Calculated results with some random noise added

## silicon, complex of Al at a Si site and a Si interstitial
approximate HSE06 results
remark: Al_Si–Si_i(+2) has rearranged away from the named sites
binding energy at E_F = the valence band's top: 2.27 eV

## θ-Al2O3 (C2/m), one Hf atom in place of a host Al atom as a nearest neighbour of the Mg_Al substitutional defect
approximate HSE06 results
binding energy (positive if they attract) (Hf_Al(+1) + Mg_Al(-1) → Hf_Al–Mg_Al(0)): 0.57 eV

## α-quartz SiO2 (P3221), nearest-neighbour pair of the H interstitial and Ge substituting for Si
approximate HSE06 results
binding energy of the neutral pair: 0.67 eV

## Cu2O (Pn-3m), Mg on Cu's site next to Na on Cu's site
approximate HSE06 results
remark: the host may rearrange around Mg_Cu–Na_Cu(0)
neutral-state association energy: 0.37 eV

## orthorhombic Si2N2O, nearest-neighbour configuration of a single B atom replacing Si and the B-on-Si substitution
approximate HSE06 results
binding energy for B_Si(-1) + B_Si(-1) → B_Si–B_Si(-2): -0.53 eV

## β-Ga2O3 (C2/m), Al_Ga-S_O complex
approximate HSE06 results
remark: Al_Ga–S_O(+6) can rearrange into a lower defect; Al_Ga–S_O(+6) may not be converged; the host may rearrange around Al_Ga–S_O(+6); S_O(+4) may not be converged; the host may rearrange around S_O(+4)
energy gain upon Al_Ga(0) + S_O(+4) + 2 h⁺ → Al_Ga–S_O(+6): 0.45 eV

## c-In2O3, W on the In site beside a Ga_In substitution
approximate HSE06 results
binding energy of the complex formed via Ga_In(0) + W_In(+3) → Ga_In–W_In(+3): 0.14 eV

## B1 MgO, substitutional N on the O sublattice paired with Na substituting for Mg
approximate HSE06 results
binding energy (positive if they attract) (N_O(0) + Na_Mg(-1) → N_O–Na_Mg(-1)): 0.26 eV

## wurtzite GaN, P_N-Li_i complex
approximate HSE06 results
charge-neutral pair binding energy: 0.56 eV

## 4H-SiC, nearest-neighbor pair of a nitrogen atom occupying a carbon site and a Cl_C substitution
approximate HSE06 results
binding energy, neutral complex from neutral partners: 1.41 eV

## HfO2 (Pca21), C on O's site next to Si on Hf's site
approximate HSE06 results
remark: some electrons of C_O–Si_Hf(-4) may be the host's own
charge-conserving binding energy for C_O(-2) + Si_Hf(-2) → C_O–Si_Hf(-4): 0.28 eV

## germanium, O_i interstitial beside boron replacing a germanium atom
approximate HSE06 results
binding energy (Fermi level at the conduction band's bottom): 1.31 eV